Estimated by a model fitted to DFT

{"compound": "c-Si", "system": "Cu–Li complex (Cu_i–Li_i)", "method": "ML-predicted HSE06 hybrid DFT", "binding energy (Cu_i⁰ + Li_i⁺ → (Cu_i–Li_i)⁺, > 0 is attractive) [eV]": 0.2}
{"compound": "GaSb-I", "system": "Ga–Mg complex (Ga_Sb–Mg_Ga)", "method": "ML-predicted HSE06 hybrid DFT", "binding energy (Ga_Sb⁰ + Mg_Ga⁻ + h⁺ → (Ga_Sb–Mg_Ga)⁰, > 0 is attractive) [eV]": 0.42}